crystal	space group	method	result
Au<sub>2</sub>Ca<sub>3</sub>Sb<sub>7</sub>	P2/m	ML-r²SCAN	lowest volume plasmon energy E<sub>p</sub> 13.3 eV
C<sub>4</sub>CoO<sub>4</sub>Rb	C2/c	ML-r2SCAN + SOC	bandgap (r2SCAN, SOC included) 4.04 eV